Predictions of a model fitted to DFT for real and hypothetical materials.

ML-r2SCAN+rVV10 run on Mg5SrTe2O12 (P-1, No. 2) finished: bulk modulus B0 = 126 GPa
ML-r2SCAN+rVV10 run on BiCuSnTe3 (P21/m, No. 11) finished: bulk modulus B0 = 34 GPa